| crystal | space group | method | result |
|---|---|---|---|
| Rh8Re15Zn9 | P-3m1 | ML-DFT-r2SCAN | K0 266 GPa |
| glassy GaGeSeS (atomic ratio Ga:Ge:Se:S = 10:7:44:39) | - | an ML model of a learned potential | mass density 3.38 g/cm3 |